ML estimates for possibly hypothetical materials.

ML-r2SCAN+rVV10 with HSE06 band edges run on rhombohedral silver indium oxide (01-12) on cubic ErNiSb(100) (remark: 4f levels left out) finished: barrier height for electrons going from ErNiSb to AgInO2 = -0.66 eV
ML-r2SCAN+rVV10 with HSE06 band edges run on cubic silicon(111) on cubic thallium chloride (110), coincidence cell 2 finished: barrier height for electrons going from TlCl to Si = 0.52 eV
ML-r2SCAN+rVV10 with HSE06 band edges run on orthorhombic calcium titanate (100) on monoclinic titanium trisulfide (10-1) finished: barrier height for electrons going from TiS3 to CaTiO3 = 0.46 eV
ML-r2SCAN+rVV10 with HSE06 band edges run on cubic yttrium nitride (100) on rhombohedral lanthanum aluminate (01-12) finished: barrier height for electrons going from LaAlO3 to YN = -2.29 eV
ML-r2SCAN+rVV10 with HSE06 band edges run on monoclinic alumina(100) on trigonal Cs2PtC2(11-20) finished: barrier height for electrons going from Cs2PtC2 to Al2O3 = 0.65 eV
ML-r2SCAN+rVV10 with HSE06 band edges run on rhombohedral indium monoselenide (0001) on orthorhombic yttrium orthoferrite (110) finished: barrier height for electrons going from YFeO3 to InSe = -1.82 eV
ML-r2SCAN+rVV10 with HSE06 band edges run on titanium dioxide (112) (I41/amd) on cubic cuprous oxide (110) finished: barrier height for electrons going from Cu2O to TiO2 = -0.99 eV
ML-r2SCAN+rVV10 with HSE06 band edges run on Pm-3m SrTiO3(110) on Cm AlGa3N4(010) [wurtzite (11-20)] finished: barrier height for electrons going from AlGa3N4 to SrTiO3 = -1.87 eV